Estimates for ideal, clean interfaces

We ran ML-predicted r2SCAN+rVV10 on Li2S (110) [Fm-3m] on CaSnO3 (10-14) [R-3] and found that its interfacial work of separation is 1.37 J m-2.
When Hf(0001) on BiOCl(001) (matlockite structure) is calculated with ML-predicted r2SCAN+rVV10 (remark: this method failed a lab check: a work of adhesion's change between two substrates), the interfacial work of separation is 1.76 J m-2.
When Ir (111) [Fm-3m] on Hf3Ge2 (100) [P4/mbm] is calculated with ML-predicted r2SCAN+rVV10, the interfacial work of separation is 4.77 J m-2.
When Mg (10-10) [P6_3/mmc] on MgCl2 (0001) [P-3m1] is calculated with ML-predicted r2SCAN+rVV10 (remark: this method failed a lab check: work of separation), the interfacial work of separation is 0.16 J m-2.
When LaRh2 (100) [Fd-3m] on LaN (100) [Fm-3m] is calculated with ML-predicted r2SCAN+rVV10 (remark: this method failed a lab check: work of separation), the interfacial work of separation is 2.33 J m-2.
We ran ML-predicted r2SCAN+rVV10 on ScF3 (110) [Pm-3m] on TlBr (110) [Pm-3m] and found that its interfacial work of separation is 0.75 J m-2.
When Fm-3m GeTe(100) on F-43m NbRuSb(100) is calculated with ML-predicted r2SCAN+rVV10, the interfacial work of separation is 1.96 J m-2.
When TiGa3 (001) [I4/mmm] on CoO (100) [Fm-3m] is calculated with ML-predicted r2SCAN+rVV10 (remark: this method failed a lab check: work of separation), the interfacial work of separation is 1.3 J m-2.
When Co2Si (100) [Pnma] on TlF3 (101) [Pnma] is calculated with ML-predicted r2SCAN+rVV10 (remark: this method failed a lab check: work of separation), the interfacial work of separation is 3.25 J m-2.
When PtSi (100) [Pnma] on ScGe (010) [Cmcm] is calculated with ML-predicted r2SCAN+rVV10, the interfacial work of separation is 2.63 J m-2.
When the GaN (10−10) (wurtzite type)–Ca (001) interface is calculated with ML-predicted r2SCAN+rVV10 (remark: this method failed its lab check), the interfacial work of separation is 2.01 J m-2.
When P63/mmc MnAs(10-10) on R-3m PdCoO2(01-15) is calculated with ML-predicted r2SCAN+rVV10, the interfacial work of separation is 1.9 J m-2.
When YbHg (100) [Pm-3m] on Mo3Ga (111) [Pm-3n] is calculated with ML-predicted r2SCAN+rVV10, the interfacial work of separation is 2.87 J m-2.
When Pd (111) [Fm-3m] on HfTe2 (0001) [P-3m1] is calculated with ML-predicted r2SCAN+rVV10, the interfacial work of separation is 1.27 J m-2.
When Yb (100) [Fm-3m] on VRh3 (100) [Pm-3m] is calculated with ML-predicted r2SCAN+rVV10, the interfacial work of separation is 3.25 J m-2.
When SrAg5 (10-10) [P6/mmm] on HfN (100) [Fm-3m] is calculated with ML-predicted r2SCAN+rVV10, the interfacial work of separation is 1.66 J m-2.